Estimated by a model fitted to DFT

Task: estimate the surrogate r2SCAN+rVV10 result for a tetragonal AgInSe2(101)/rhombohedral ZnPtF6(01-12) junction.
Answer: interface separation energy 0.44 J m⁻²

Task: estimate the surrogate r2SCAN+rVV10 result for R-3m Ti5Al2C3(0001) on P4/mmm CuAu(110).
Answer: interface separation energy 4.32 J m⁻²

Q: What does surrogate r2SCAN+rVV10 give for P-4m2 AlInP2(112) [zincblende (110)] on I-42d CdSnP2(110)?
A: The interface separation energy is 1.74 J m⁻².

Q: What does surrogate r2SCAN+rVV10 give for a hexagonal PtSn(10-10)/cubic Ca(110) junction?
A: The interface separation energy is 2.81 J m⁻².

Q: What does surrogate r2SCAN+rVV10 give for a cubic CdTe(100)/tetragonal BaZrN2(001) junction?
A: The interface separation energy is 0.82 J m⁻².

Q: What does surrogate r2SCAN+rVV10 give for a monoclinic MoO2(10-1)/TiAl3-type NbGa3(112) junction?
A: The interface separation energy is 1.5 J m⁻².

Task: estimate the surrogate r2SCAN+rVV10 result for a tetragonal CoPt(001)/fcc Cu(100) junction.
Answer: interface separation energy 3.6 J m⁻²

Task: estimate the surrogate r2SCAN+rVV10 result for a CsCl-type TiTc(100)/cubic ScPt(110) junction.
Answer: interface separation energy 3.51 J m⁻²

Q: What does surrogate r2SCAN+rVV10 give for a pyrochlore Bi2Ir2O7(100)/trigonal Sb2Te(0001) junction?
A: The interface separation energy is 0.52 J m⁻².

Task: estimate the surrogate r2SCAN+rVV10 result for Fm-3m LaSb(100) on I23 Bi12SiO20(100) (remark: this method failed a lab check: work of separation).
Answer: interface separation energy 1.27 J m⁻²

Task: estimate the surrogate r2SCAN+rVV10 result for a monoclinic MoO2(010)/hexagonal AlN(11-20) junction (remark: this method failed a lab check: work of separation).
Answer: interface separation energy 1.93 J m⁻²

Q: What does surrogate r2SCAN+rVV10 give for an enargite-type Cu3PSe4(010)/M-GdNbO4(110) junction?
A: The interface separation energy is 0.56 J m⁻².

Q: What does surrogate r2SCAN+rVV10 give for the Nb-terminated Nb2AlC(0001) (211 MAX type)/Li(110) interface (remark: this method has passed no lab check, and failed one on pairs that react)?
A: The work of interfacial separation per unit area is 2.4 J m⁻².

Task: estimate the surrogate r2SCAN+rVV10 result for a monoclinic TaS3(10-1)/B2 SmRh(110) junction.
Answer: interface separation energy 2.02 J m⁻²

Q: What does surrogate r2SCAN+rVV10 give for a cubic AuZn(111)/L12 NbRh3(110) junction?
A: The interface separation energy is 3.9 J m⁻².

Task: estimate the surrogate r2SCAN+rVV10 result for Pm-3m PaIr3(100) on Fm-3m Co2MnAl(110).
Answer: interface separation energy 4.69 J m⁻²